1. a-SiMgON (27.3 at.% Si, 14.7 at.% Mg, 35.4 at.% O and 22.6 at.% N): ML-DFT (r2SCAN) (remark: a learned potential made the glass) static dielectric constant 8
2. amorphous Nb65Al13Si12Zr10 oxide: ML-DFT (r2SCAN) (remark: a learned potential made the glass) static dielectric constant 17